(010) ZnMg3O4 surface in Cm, from the bulk band edges by ML-r2SCAN meta-GGA -> ionization potential 5.85 eV
Ba6Sr2LaTh3Te21 in Pma2, (100) surface, from the bulk band edges by ML-r2SCAN+rVV10 -> ionization potential 4.33 eV
(313) AlInCo2O6 surface in Fdd2, from the bulk band edges by ML-r2SCAN+U -> ionization potential 6.57 eV
SrLaTcN4 in P21/m, (010) surface, from the bulk band edges by ML-r2SCAN meta-GGA -> ionization potential 5.16 eV
(10-11) InAlO3 surface in R-3c, from the bulk band edges by ML-r2SCAN meta-GGA -> ionization potential 7.01 eV
(010) C10H10N2O surface in P-1, from the bulk band edges by ML-r2SCAN meta-GGA -> ionization potential 5.25 eV
BaAlB3O7 in Cmme, (110) surface, from the bulk band edges by ML-r2SCAN meta-GGA -> ionization potential 7.35 eV
Zn2P2O7 (dizinc pyrophosphate) in C2/m, (111) face, from the bulk band edges by ML-HSE06 hybrid DFT -> ionization potential 9.04 eV